Values estimated by a neural network for known or invented materials (not simulated directly).

Co (111) (Fm-3m)/Rb2Se (110) (Fm-3m) Schottky contact by ML-r²SCAN+rVV10 with HSE06 band edges (remark: this method failed a lab check) => electron injection barrier 0.25 eV
GeS2 [I-42d, No. 122], nickel substitutional on germanium (NiGe) by ML-DD-RSH-CAM (remark: further charges may be stable) => (0/−) defect level above the top of the valence band 1.15 eV
AlSn2Pt2N5 [I-42d, No. 122] by ML-HSE06 hybrid DFT => formation energy -0.04 eV/atom
LuNb2Cr32N6 [P-6m2] by ML-r2SCAN meta-GGA => K0 124 GPa
EuIn12Ge2Bi6S3 [P3m1, No. 156] by ML-r2SCAN meta-GGA => shear modulus μ 17.8 GPa
MnRh3Sb4 [Pbam], (010) surface by ML-r²SCAN+rVV10 => surface energy per unit area 1.17 J/m2
junction between Si0.1875Ge0.78125Sn0.03125 and In0.0625Al0.4375Ga0.5As (substrate: GaAs(001)) by ML-HSE06 + SOC (remark: this method failed a lab check) => valence band offset of Si0.1875Ge0.78125Sn0.03125 with respect to In0.0625Al0.4375Ga0.5As 0.71 eV
Ag2GaBTe4 [I-4, No. 82] by ML-r²SCAN+rVV10 => predicted bandgap energy 1.09 eV
SrYTiSnO6 [R3m, No. 160] by ML-r2SCAN meta-GGA => hole effective mass 2.83 mₑ
non-crystalline Te0.46As0.21Ga0.21Si0.12 by ML-HSE06 hybrid DFT (remark: a learned potential made the glass) => predicted bandgap without tail states 1.65 eV
SrAgCrF6 [P21/c] by ML-r²SCAN+U and HSE06 => low-frequency dielectric constant 7.5
non-crystalline Sr0.42Mg0.32Zr0.26O1.26 by ML-r²SCAN+rVV10 (remark: a learned potential made the glass) => E-modulus 83 GPa
(10-1)-oriented Cs2S2O5 surface [P2_1/m, No. 11] by ML-r2SCAN meta-GGA => valence band maximum below the vacuum level 5.03 eV
(101)-oriented La2Y4Ge3Se3 surface [Fmm2, No. 42] by ML-RPBE => RPBE ΔE_ads(*H) -0.19 eV
ThNiSn (110) (F-43m)/BaTiO3 (100) (P4mm) heterointerface by ML-r²SCAN+rVV10 with HSE06 band edges => valence band offset of ThNiSn with respect to BaTiO3 3.10 eV
B0.7Be0.3O1.35/GaN interface by ML-r²SCAN with hybrid band edges (remark: a learned potential made the glass; this method failed a lab check) => electron injection barrier 4.44 eV
Mg4CuIn [C2/c, No. 15] by ML-r2SCAN meta-GGA => intraband plasma frequency 5.19 eV
(102)-oriented CaLa2SnN surface [P4/mmm, No. 123] by ML-r2SCAN meta-GGA => surface energy per unit area 0.90 J/m2
Sr2Ta2O7 [Imma, No. 74] by ML-r²SCAN, without spin-orbit coupling, over all directions => effective mass of electrons 0.82 mₑ
AlCrSe3 [Cmc21] by ML-evGW0 => predicted bandgap energy 1.96 eV
LiCa3FeH9 [Imm2, No. 44] by ML-r²SCAN+rVV10 => hole effective mass 19.9 mₑ
Gd2CrTiO6 [P2_1/c, No. 14] by ML-r²SCAN+U => hole effective mass 5.3 mₑ
BaLaPd4In2 [P-6m2, No. 187] by ML-r2SCAN meta-GGA => formation energy -0.75 eV/atom
(30-2)-oriented Mg5Co10Sn2Si3 surface [C2/m, No. 12] by ML-r²SCAN+rVV10 => surface energy per unit area 1.87 J/m2
amorphous Al48Sc26Si26 oxide by an ML model of a learned potential => density 2.93 g cm⁻³
RaNa2SnS4 [P3_121, No. 152] by ML-r2SCAN meta-GGA => predicted bandgap energy 2.73 eV
non-crystalline Te0.59As0.26Sb0.09Si0.06 by ML-r²SCAN+D3 (remark: a learned potential made the glass) => formation energy per atom 0.08 eV/atom
Sc2Si2O7 [Fd-3m, No. 227], fluorine substitutional on oxygen (FO) by an ML model of the study of a defect (r²SCAN, against HSE06's band edges) (remark: further charges may be stable) => formation energy of the defect with the Fermi level at mid-gap, under growth conditions that favour it -0.23 eV
(101)-oriented Rb4PdI6 surface [P4/mnc, No. 128] by ML-r²SCAN+rVV10 => valence band maximum below the vacuum level 5.29 eV
AcAlF6 [R-3m, No. 166] by ML-r2SCAN meta-GGA => effective mass of electrons 0.51 mₑ
Cu3Au (111) on rock salt-type VN (001) by ML-r²SCAN+rVV10 (remark: this method failed a lab check) => work of separation 1.69 J/m2
MnIn6 [Cmcm] by ML-r2SCAN meta-GGA => intraband plasma frequency 4.09 eV